ML estimates for possibly hypothetical materials:

When Eu$_{3}$PaO$_{6}$ (space group R$\bar{3}$) is calculated with ML-DFT (r2SCAN), the estimated band gap is 0.00 eV.
We ran ML-hybrid DFT (HSE06) on Rb$_{2}$Mg$_{3}$Fe$_{2}$O$_{7}$ (space group P2$_{1}$/c) and found that its estimated band gap is 4.28 eV.
When amorphous Al84W12Ti4 oxide is calculated with ML-r2SCAN+rVV10 (remark: a learned potential made the glass), the density (d) is 3.96 g/cm3.
When the (110) surface of Sb8Te3Se2SO6 (space group F-43m) is calculated with ML-r2SCAN+rVV10, the valence band maximum below the vacuum level is 5.04 eV.
When amorphous Co46Ba32Al22 oxynitride with 59% N is calculated with ML-r2SCAN with HSE06's shift (remark: a learned potential made the glass; this method failed a lab check), the estimated Tauc optical gap is 2.83 eV.
When Cr$_{4}$O(PO$_{4}$)$_{2}$ (space group P6$_{3}$mc) is calculated with ML-DFT (r2SCAN) (remark: without LO-TO splitting), the maximum zone-center phonon frequency (no LO-TO splitting) is 1146 1/cm.
We ran ML-DFT (r2SCAN) on a dilute Mn solute in Al (space group P63/mmc) and found that its heat of solution with respect to the pure elemental solute is -0.52 eV.
We ran ML-r2SCAN with HSE06's shift on Mg$_{0.62}$Lu$_{0.3}$Nb$_{0.08}$O$_{1.27}$ glass (remark: a learned potential made the glass; this method failed a lab check) and found that its estimated Tauc optical gap is 4.53 eV.
When a cubic ZnSe$_{2}$(100)/orthorhombic Mg$_{2}$PN$_{3}$(100) junction is calculated with ML-r2SCAN+rVV10 with HSE06 band edges, the valence band discontinuity ΔE$_{v}$ (positive if higher in ZnSe$_{2}$) is 0.18 eV.
When a neutral Cu monovacancy in Cu$_{3}$WSe$_{3}$S (space group R3m) (Cu-rich regime) is calculated with ML-DFT (r2SCAN), the formation enthalpy is 0.71 eV.
We ran ML-r2SCAN+U+rVV10 on the (111) surface of N4H6Mn2O6 (space group P21/c) (from the bulk band edges) and found that its valence band maximum below the vacuum level is 6.40 eV.
When GaN with an amorphous Hf$_{2}$P$_{2}$O$_{9}$ overlayer is calculated with ML-r2SCAN with hybrid band edges (remark: a learned potential made the glass; this method failed a lab check), the conduction band discontinuity ΔE$_{c}$ (positive if higher in Hf$_{2}$P$_{2}$O$_{9}$) is 3.41 eV.
When the (20-1) surface of K2RhO5 (space group C2/c) is calculated with ML-DFT (r2SCAN), the surface energy σ is 0.22 J m-2.
When Cr(110) bonded to BeAl$_{2}$O$_{4}$(100) (olivine type) is calculated with ML-r2SCAN+rVV10 with HSE06 band edges, the electron injection barrier is 4.49 eV.
When a Te-for-Bi substitution in BaMg$_{2}$Bi$_{2}$ (space group P$\bar{3}$m1) is calculated with ML-hybrid DFT (HSE06) (remark: further charges may be stable), the (0/+1) defect level above the top of the valence band is 1.12 eV.
When Hf$_{4}$NbN$_{7}$ (space group C2/m) is calculated with ML-DFT (r2SCAN), the r2SCAN electronic dielectric constant is 10.7.
We ran ML-DFT (r2SCAN) on Si$_{0.71}$Nb$_{0.23}$B$_{0.06}$O$_{2.085}$ glass (remark: a learned potential made the glass) and found that its ε$_{s}$ is 5.61.
We ran ML-DFT (r2SCAN) on BaSr$_{2}$SiO$_{5}$ (space group I4/mcm) and found that its estimated band gap is 4.51 eV.
When a (010)-oriented surface of Zn$_{3}$SnI$_{2}$ (space group C2/m) is calculated with an ML model of the study of adsorption in HSE06+D4 (starting from r2SCAN+rVV10's structures), the H adsorption energy (HSE06+D4) is 0.23 eV.
When GaAs0.4375Sb0.5625/In0.3125Al0.6875As0.9375P0.0625 on AlAs(001) is calculated with ML-HSE06 + SOC (remark: this method failed a lab check), the valence band discontinuity ΔE$_{v}$ (positive if higher in GaAs$_{0.4375}$Sb$_{0.5625}$) is 1.01 eV.
We ran ML-DFT (r2SCAN) on WRuIrPt (space group Pmmm) and found that its enthalpy of formation is -0.21 eV atom⁻¹.
When LaScSe$_{2}$ (space group R$\bar{3}$m) is calculated with ML-hybrid DFT (HSE06), the estimated band gap is 0.00 eV.
We ran ML-DFT (r2SCAN) on a (001)-oriented surface of NaMgSb (space group P4/nmm) and found that its valence band maximum below the vacuum level is 3.28 eV.
When a neutral Pt monovacancy in LaPt$_{2}$Ge (space group Cmcm) (Pt-rich regime) is calculated with ML-DFT (r2SCAN), the formation enthalpy is 1.39 eV.
We ran ML-r2SCAN+rVV10 with HSE06 band edges on a rhombohedral RbLuS$_{2}$(0001)/monoclinic In$_{6}$S$_{7}$(101) junction and found that its valence band discontinuity ΔE$_{v}$ (positive if higher in RbLuS$_{2}$) is -0.04 eV.
We ran ML-DFT (r2SCAN) on Pb$_{3}$Ta on an amorphous HfO$_{2}$ substrate, with 4.5 interfacial O atoms per nm² (remark: a learned potential made the glass; this method failed a lab check) and found that its EWF is 4.44 eV.
We ran ML-r2SCAN+rVV10 on Rb$_{4}$Zn$_{2}$InF$_{3}$ (space group P2$_{1}$) and found that its estimated band gap is 0.08 eV.
When a (010)-oriented surface of Al$_{2}$Te$_{2}$O (space group Imm2) (from the bulk band edges) is calculated with ML-r2SCAN+rVV10, the valence band maximum below the vacuum level is 6.07 eV.
When 1L-HfSe$_{2}$ on an Y(0001) electrode is calculated with ML-r2SCAN+rVV10, the ideal work of separation (unrelaxed) is 2.13 J m-2.
When a (10$\bar{1}$)-oriented surface of Mg$_{2}$YSbO$_{6}$ (space group P2$_{1}$/c) (from the bulk band edges) is calculated with ML-DFT (r2SCAN), the valence band maximum below the vacuum level is 6.76 eV.
When SmAlSnAs2 (space group P-1) is calculated with ML-DFT (r2SCAN), the mean linear CTE at 300 K is 10.5 ×10⁻⁶ K⁻¹.
We ran ML-r2SCAN with HSE06's shift on amorphous C82B18 oxynitride with 49% N (remark: a learned potential made the glass; this method failed a lab check) and found that its estimated Tauc optical gap is 3.73 eV.